AlCaO6SrTa [F-43m, no. 216] / ML-r²SCANh (remark: without LO-TO splitting) / maximum zone-center phonon frequency (no LO-TO splitting): 900 cm-1
Al2(PO4)(OH)3 [C2/m] / ML-r²SCAN (remark: without LO-TO splitting) / maximum zone-center phonon frequency (no LO-TO splitting): 3743 cm-1
CsRbGd2O4 [Pc] / ML-r²SCAN (remark: without LO-TO splitting) / maximum zone-center phonon frequency (no LO-TO splitting): 548 cm-1
Cs2Cu3Sb3Sc2Te12U [C2/m, no. 12] / ML-r²SCAN+rVV10 (remark: without LO-TO splitting) / maximum zone-center phonon frequency (no LO-TO splitting): 216 cm-1
CaGeO6Y2 [R3, no. 146] / ML-r²SCAN (remark: without LO-TO splitting) / maximum zone-center phonon frequency (no LO-TO splitting): 650 cm-1
Al9Cu9Ni2Rh [P-3m1] / ML-r²SCAN (remark: without LO-TO splitting) / maximum zone-center phonon frequency (no LO-TO splitting): 364 cm-1
CdMgSe2 [Pnma, no. 62] / ML-r²SCAN+rVV10 (remark: without LO-TO splitting) / maximum zone-center phonon frequency (no LO-TO splitting): 325 cm-1
Mn3In6Fe3B14 [P4/mbm] / ML-r²SCAN (remark: without LO-TO splitting) / maximum zone-center phonon frequency (no LO-TO splitting): 1041 cm-1